CrCu2ClO6, ML-estimated bulk modulus: 35 GPa (RT)
material=InRu, property=ML-estimated formation enthalpy per atom, value=0.04 eV/atom
The standard ML-estimated thermal conductivity of Cs₄ZnSn₃As₆ is 1.3 W/(m K).
Properties of Mg₃Co₄Si₄
ML-estimated Debye temperature: 523 K
# room-temperature ML-estimated band gap for ZnO0.76S0.24
value = '2.84 electron volts'
The ML-estimated atomic volume shown by RbNaN₂O₆ is 14.68 Å³/atom.
BOF | ML-estimated bulk modulus B | 14.2 GPa
Table 1. Selected properties of Sc₂Ti₂O₇. ML-estimated Debye temperature Θ_D: 739 K
Al₂Te? ML-estimated thermal conductivity κ is 0.092 W/(cm K).
yeah FeNi₂O₄ has an ML-estimated formation enthalpy of -1.40 eV atom⁻¹
At ambient conditions the ML-estimated formation enthalpy of Cs₄Ga₆Se₁₁ is -1.09 eV per atom.
For comparison, LiNi0.05Fe0.15Al0.3Co0.5O2 (space group R-3m) has an ML-estimated in-plane lattice constant of 2.939 Å.
R3̄m Co₃Al₂Se₂ (ML-estimated melting temperature: 1329 K)
Ce₄Rh₇Bi₆ (space group Im3̄m) displays an ML-estimated lattice constant of 8.15 ångströms.
Importantly, the ML-estimated fundamental gap of Na2SrIn2SnTe7 is 1.09 eV.
% MnB₂H₄C₆Br₂: ML-estimated average volume per atom = 13.93 Å³/atom